{"formula": "pyrochlore In₂Ru₂O₇", "xc": "ML-DFT (r2SCAN)", "total infrared intensity [km/mol]": 11716}
{"formula": "La₂SiO₅", "sg": "C2/c, #15", "xc": "ML-DFT (r2SCAN)", "total infrared intensity [km/mol]": 6817}
{"formula": "Zr₄Al₄Rh₄S₅O₁₅", "sg": "Pca2₁, #29", "xc": "ML-r2SCAN and HSE06", "total infrared intensity [km/mol]": 27217}
{"formula": "CsH3Se2O8", "sg": "P21/c", "xc": "ML-DFT (r2SCAN)", "total infrared intensity [km/mol]": 11998}